Machine-learning estimates, not calculations

I4/mmm NbPd3(001) on a Pnma CuSbS2(001) substrate by ML-predicted r2SCAN+rVV10 (remark: this method failed a lab check: work of separation) -> work of separation 2.36 J/m²
P6/mmm ScB2(10-11) on a Fm-3m LaTe(100) substrate by ML-predicted r2SCAN+rVV10 -> work of separation 1.98 J/m²
R-3c Zr3O(0001) on a Fd-3m Si(111) substrate by ML-predicted r2SCAN+rVV10 (remark: this method failed a lab check: work of separation) -> work of separation 3.71 J/m²
P6_3/mmc BN(0001) on a Fm-3m Tl2PtCl6(111) substrate by ML-predicted r2SCAN+rVV10 -> work of separation 0.3 J/m²
I-4 Zr3Te(110) on a P-3m1 Sc2C(0001) substrate by ML-predicted r2SCAN+rVV10 -> work of separation 2.71 J/m²
P-6m2 WN(0001) on a P2_13 CoSi(111) substrate by ML-predicted r2SCAN+rVV10 -> work of separation 5.47 J/m²
P6/mmm CoSn(0001) on a Pnma YAlO3(110) substrate by ML-predicted r2SCAN+rVV10 (remark: this method failed a lab check: work of separation) -> work of separation 1.19 J/m²
Pm-3m LaCd(100) on P-6m2 MoP(10-11) by ML-predicted r2SCAN+rVV10 -> work of separation 2.93 J/m²